Surrogate-model predictions

Compound, System, Functional, Binding energy (positive if they attract) (Fermi level at the valence band's top) [eV]
zinc-blende AlAs, Si replacing an Al atom next to interstitial K, ML-estimated HSE06, -0.34